Neural-network predictions for real and hypothetical materials.

Within ML-r2SCAN+rVV10, the (12-32) surface of Y4MgGe2S11 (R3) is found to have a γ_surf of 0.79 J/m2. Within ML-r2SCAN+U, the rhombohedral BeCdAl₄O₈ (112̄0) surface (No. 166) is found to have an ionization energy of 6.44 eV. PtSn on top of c-BN(001) was studied in ML-r2SCAN with HSE06 band edges (remark: this method failed a lab check), where its electron Schottky barrier equals 3.35 eV. a cubic SrF₂(110)/rhombohedral BiFeO₃(112̄0) heterostructure was studied in ML-r2SCAN+rVV10 with HSE06 band edges, where its valence band offset (SrF₂ relative to BiFeO₃) equals -3.07 eV. Within ML-HSE06 + SOC, the Zn₀.₁₈₇₅Cd₀.₅₆₂₅Mg₀.₂₅S₀.₉₃₇₅Te₀.₀₆₂₅/Zn₀.₅₆₂₅Cd₀.₄₃₇₅Se₀.₇₅Te₀.₂₅ heterojunction on Zn₀.₈₇₅Cd₀.₁₂₅Se(001) (remark: this method failed a lab check) is found to have a conduction band offset (Zn₀.₅₆₂₅Cd₀.₄₃₇₅Se₀.₇₅Te₀.₂₅ relative to Zn₀.₁₈₇₅Cd₀.₅₆₂₅Mg₀.₂₅S₀.₉₃₇₅Te₀.₀₆₂₅) of 0.04 eV. tin indium aluminum oxide glass (Sn₀.₄₈In₀.₃₆Al₀.₁₆O₁.₇₄) was studied in ML-DFT (r2SCAN) (remark: a learned potential made the glass), where its static dielectric constant equals 14.4. Tin on the antimony site (Sn_Sb) in monoclinic Sb₂(SO₄)₃ (No. 14) was studied in ML-r2SCAN with HSE06 band edges (remark: further charges may be stable), where its trap level Et − Ev (0/-1) equals 1.92 eV. Within ML-DFT (r2SCAN), trigonal MgGeTeO₆ (No. 163) is found to have an optical dielectric constant calculated with r2SCAN of 3.47. tetragonal Sr₃V₂W₁₈O₅₆ (No. 123) was studied in ML-DFT (r2SCAN), where its shear modulus μ equals 102 GPa. monoclinic La₄Ru₂Zn₃ (No. 12) was studied in ML-DFT (r2SCAN), where its plasma energy equals 2.71 eV. orthorhombic Pu₂GaCa₅ (No. 38) was studied in ML-DFT-PBEsol, where its resistivity ρ at 300 K equals 171 micro-ohm cm. monolayer MoSe₂/PdBi₂ was studied in ML-r2SCAN+rVV10, where its rigid work of separation equals 0.36 J/m2. orthorhombic BiInO₃(100) with a cubic LaRu₂(110) overlayer was studied in ML-r2SCAN+rVV10 with HSE06 band edges (remark: this method failed a lab check), where its electron Schottky barrier equals 1.45 eV. Within ML-DFT (r2SCAN), gallium in copper at 700 K is found to have a grain boundary segregation free energy of -0.22 eV. bilayer HfTeSe was studied in ML-r2SCAN+rVV10 (remark: this method failed a lab check), where its interfacial work of separation equals 0.287 J/m2. Within ML-r2SCAN+D3, S-Ga-Se-Ge-Si glass (38 at.% Ga, 11 at.% Se, 9 at.% Ge and 3 at.% Si, balance S) (remark: a learned potential made the glass) is found to have an E_form of -0.56 eV atom⁻¹. Within ML-DFT (r2SCAN), crystalline HfSnC2 on amorphous SiO2 (remark: a learned potential made the glass; this method failed a lab check) is found to have a Φm,eff of 4.16 eV. Within ML-DFT (r2SCAN), Ti15MoN10 (Cm) is found to have a resistivity ρ at 300 K of 68 micro-ohm cm. Within ML-DFT (r2SCAN), Zr3Nb (Cmcm) is found to have a resistivity ρ at 300 K of 83 micro-ohm cm. Within ML-r2SCAN+rVV10, the orthorhombic Ti₄N₄S₃ (211) surface (No. 60) is found to have an ionization energy of 5.67 eV. the tetragonal ordered Si₀.₈₇₅Sn₀.₁₂₅O₂ (101) surface (No. 76) (from the bulk band edges) was studied in ML-hybrid DFT (HSE06), where its ionization energy equals 9.21 eV. hafnium in copper at 850 K was studied in ML-DFT (r2SCAN), where its grain boundary segregation free energy equals -0.82 eV. Within ML-DFT (r2SCAN), tetragonal La₂Mg₃Ru (No. 123) is found to have a shear modulus μ of 23.5 GPa. Within ML-r2SCAN+rVV10, the cubic CaF₂(111)/triclinic Nb₂Se₉(010) interface (remark: this method failed a lab check) is found to have a separation work of 0.21 J/m2.